Approximate values from a learned model for possibly hypothetical materials:

## cubic NiAl(110)/cubic AlP(110)
ML-r2SCAN+rVV10 with HSE06 band edges results
remark: this method failed a lab check
n-type Schottky barrier height: 0.52 eV

## Ge<sub>2</sub>SiS<sub>4</sub> [Pnma, #62]
ML-r2SCAN and HSE06 results
static dielectric constant ε<sub>0</sub>: 12.9

## Rh(001) on top of KTaO<sub>3</sub>(110)
ML-r2SCAN+rVV10 with HSE06 band edges results
n-type Schottky barrier height: 0.15 eV

## ZnAl3SiAs5 [Pm]
ML-r2SCAN results
predicted bandgap energy: 1.16 eV

## a-Si<sub>0.9</sub>N<sub>0.1</sub> (mass density 2.424 g cm⁻³)
ML-r2SCAN+rVV10 results
remark: a learned potential made the glass
formation energy: 0.10 eV per atom

## TlNaF4·H2O [C2/c]
ML-HSE06 results
predicted bandgap energy: 4.59 eV

## TbPd₃Au₂ [No. 65], (110) facet
ML-RPBE results
energy of nitrogen adsorption with the revised Perdew–Burke–Ernzerhof (RPBE) functional: 1.16 eV

## Sr<sub>2</sub>Y<sub>2</sub>Se<sub>5</sub> [Pnnm, #58], T = 300 K
ML-r2SCAN+rVV10 results
lattice thermal conductivity κ<sub>l</sub> in the absence of isotopic disorder: 2.14 W/m·K

## BaAs<sub>2</sub>F<sub>12</sub> [P-1, #2], H at an interstitial site (H<sub>i</sub>)
ML-r2SCAN+rVV10 with HSE06 band edges results
remark: further charges may be stable
(0/-) defect level above the top of the valence band: 5.48 eV

## Y<sub>3</sub>Sc<sub>3</sub>TeAs<sub>4</sub>Ir [P4mm, #99]
ML-r2SCAN results
room-temperature resistivity: 33.3 μΩ cm

## Ir(111) on top of YF<sub>3</sub>(111)
ML-r2SCAN+rVV10 with HSE06 band edges results
n-type Schottky barrier height: 4.87 eV

## bilayer FeS
ML-r2SCAN+rVV10 results
remark: this method failed a lab check
separation work: 0.329 J/m2

## ordered Mg<sub>0.5</sub>Zn<sub>1.5</sub>I<sub>0.6</sub>Br<sub>0.4</sub>N [Pbca, #61]
ML-r2SCAN+rVV10 results
predicted bandgap energy: 2.24 eV

## Ca<sub>2</sub>Sc<sub>2</sub>Si<sub>2</sub>O [I4/mmm, #139]
ML-r2SCAN results
E<sub>f</sub>: -1.48 eV per atom

## NiAl(110) on CaO(001) (rock salt structure)
ML-r2SCAN+rVV10 with HSE06 band edges results
n-type Schottky barrier height: 2.33 eV

## Cs<sub>2</sub>SnP<sub>2</sub>Se<sub>6</sub> [P2<sub>1</sub>/c, #14], vanadium substitutional on Sn
ML-DD-RSH-CAM results
remark: further charges may be stable
(0/-) defect level above the top of the valence band: 2.14 eV